Values estimated by a neural network for materials that may not exist (not first-principles results)

Within ML-r²SCAN+rVV10, amorphous Te-Sb-Ag-Se (18 at.% Sb, 15 at.% Ag and 6 at.% Se, balance Te) (remark: a learned potential made the glass) is found to have an elastic modulus of 26.5 GPa.

Within ML-r2SCAN meta-GGA, La2Si3SnO11 (Cm) (remark: without LO-TO splitting) is found to have a top zone-centre optical mode of 1063 cm^-1.

Within ML-r²SCAN+rVV10, SnAgNaCl6 (#163) is found to have an electron effective mass of 0.79 mₑ.

The (100) face of PbO2 (#136) was studied in ML-r2SCAN meta-GGA, where its WF equals 6.91 eV.

Within ML-r2SCAN meta-GGA, copper containing dissolved gold at 800 kelvin is found to have a free energy of solute segregation to grain boundaries of -0.32 eV.

Within ML-r2SCAN meta-GGA, a single Au ↔ Al site swap in Al5Au3Sr2 (#72) (charge: 0) is found to have a defect formation energy E_form of a closely spaced antisite pair of 0.40 eV.

Within ML-r2SCAN meta-GGA, a dilute Cu impurity in Hf (#194) is found to have an impurity solution energy relative to its pure element of 0.66 eV.

an a-Pr0.7Sr0.3O0.82N0.35/GaN gate stack was studied in ML-r²SCAN with hybrid band edges (remark: a learned potential made the glass; this method failed a lab check; 4f levels left out), where its electron tunneling barrier equals 0.31 eV.

Within ML-r2SCAN meta-GGA, crystalline Re on amorphous HfO2 (remark: a learned potential made the glass; this method failed a lab check) is found to have an effective work function of 4.34 eV.

amorphous TaSiYON (17.6 at.% Ta, 10.5 at.% Si, 5.7 at.% Y, 51.6 at.% O and 14.6 at.% N) was studied in an ML model of a learned potential, where its mass density equals 5.86 g/cm^3.

InGe2Rh4As (#82) was studied in ML-r2SCAN meta-GGA, where its K0 equals 158 GPa.

SeS7Cl2 (#62) was studied in ML-r²SCAN+rVV10, where its electron effective mass equals 2.13 mₑ.

Rb3MnH5 (I4/mcm) was studied in ML-r²SCAN and HSE06, where its optical permittivity ε_opt equals 2.81.

Al and N on each other's sites in AlN (F-43m) (charge: 0) was studied in ML-r2SCAN meta-GGA, where its defect formation energy E_form of a closely spaced antisite pair equals 14.38 eV.

Within ML-r²SCAN+rVV10, amorphous Hf61Al22Mg17 oxide (remark: a learned potential made the glass) is found to have a formation energy E_f of -3.53 eV atom⁻¹.

an a-Lu0.6Si0.4O1.7/4H-SiC gate stack was studied in ML-r²SCAN with hybrid band edges (remark: a learned potential made the glass; this method failed a lab check), where its electron tunneling barrier equals 1.29 eV.

Within ML-HSE06 hybrid DFT, ScPtSr2O6 (#225) is found to have an estimated energy band gap of 0.00 eV.

the Td-WTe2/ML HfS2 junction was studied in ML-r²SCAN+rVV10 with HSE06 band edges (remark: this method failed a lab check), where its n-type Schottky barrier height equals 0.24 eV.

the crystalline MoBeN2–a-Al2O3 interface was studied in ML-r2SCAN meta-GGA (remark: a learned potential made the glass), where its work of adhesion Wad for rigid separation equals 1.95 J/m2.

Li3CaAl2SbAs4 (P-1) was studied in ML-r2SCAN meta-GGA, where its static dielectric constant equals 15.7.

Within ML-RPBE, the (100) face of ZrW3C4 (#221) is found to have a DFT-RPBE adsorption energy E_ads of O of -0.22 eV.

Within ML-r²SCAN+rVV10, the (101) face of In2AgPTe2 (#9) is found to have an ionization energy of 5.29 eV.

Sn18Ni7C7O24 (#12) was studied in ML-r2SCAN meta-GGA, where its shear modulus G equals 33.0 GPa.

Within an ML model of the study of a defect (r²SCAN, against HSE06's band edges), an iron dopant on a gallium site in Ga2O3 (#12) (remark: further charges may be stable) is found to have a defect formation energy at mid-gap under the most favorable growth conditions of 0.27 eV.